Estimates, from a fitted model

Columns: ML-estimated band gap [eV]; ML-estimated ε_0; ML-estimated highest zone-center phonon frequency [cm⁻¹]; ML-estimated high-frequency dielectric constant
Ba₁.₉₉Ca₀.₀₁CoTeO₆, 2.85 14.6 720 4.0
RbDyCdTe₃, 1.77 12.4 170 6.4
Zn(ClO3)2, 6.94 6.1 1100 2.7
ErLiPbSe₃, 1.55 33.5 240 8
BaNi₂SeO₃F₆, 3.91 6.4 850 2.5
Sr₀.₀₈Cd₀.₉₂O, 2.66 19.2 450 5.0
KCoAs, 0.34 10.6 310 7.7
K₀.₉₈Cs₀.₀₂LuS₂, 4.04 10.3 280 4.5
SrTaO₁.₈B₀.₂N, 1.89 37.4 1000 6.2
NaGa₇Te₉Se₂, 1.48 11.5 270 7.6
Ba₀.₅₁Sn₀.₄₉Te, 0.87 27.7 120 12
KBa(YH₄)₃, 3.33 11.5 1400 4.2
Cs₂CdTe₂, 2.97 8.1 150 4.4
Zn₂CoO₃, 3.00 12.2 560 4.2
Ba₃Bi₂(PS₄)₄ (Pbcn, No. 60), 2.50 13.6 570 5.5
Pr₂NBr₃, 3.24 12.3 390 4.4
NdAsS₄, 2.42 12.1 440 5.9
Fe₂Se₀.₂S₂.₈ (Pnma, No. 62), 0.58 17.5 420 12
LuMg₆Al₃S₁₂ (P2₁/c, No. 14), 3.91 10.5 460 4.8
Er₂SnS₅, 1.54 20.5 360 8
Li₃La₃Al₄C₇O₂₂, 5.89 9.1 1500 3.0
MgSr2Sn2O7 (P-421m), 4.20 14.2 750 3.4
Hf₃ZrO₈, 5.29 21.4 780 4.5
Pd(SO₃)₂, 2.39 5.1 1200 3.3
Ba₀.₇₅Mg₀.₂₅Te, 2.63 11.9 200 5.8
CsSmS4Ge, 3.21 10.9 420 4.8
K3NaSn2.9Ge0.1Se8, 2.17 10.1 280 5.1
Sb₃.₇₅La₁.₂₅IO₇, 2.39 21.8 680 5.4
Rb₂MgSn₃Te₈, 1.06 12.1 260 7.3
InAs₁.₄₁Hg₄Br₄.₅₉, 2.15 15.7 250 5.7
Tb₂ScNbO₇, 3.77 27.3 850 4.5
In0.97Si0.03As, 0.50 15.3 280 12